Machine-learning estimates, not calculations

formula  symmetry  system  functional  migration barrier [eV]
cubic MgO  Fm-3m  interstitial Mn (Mn_i) diffusion, rock-salt, neutral charge state  ML-r2SCAN  0.25
tetragonal HfSiO4  I41/amd  interstitial Ga (Ga_i) diffusion, zircon-type, 1- charge state  ML-HSE06  0.6
hexagonal SiC  P63mc  Mo–vacancy pair moving on the Si sublattice, 4H, 1+ charge state  ML-HSE06  5.91
cubic ZnS  F-43m  interstitial Ga (Ga_i) diffusion, zinc-blende, 3+ charge state  ML-estimated r2SCAN  1.4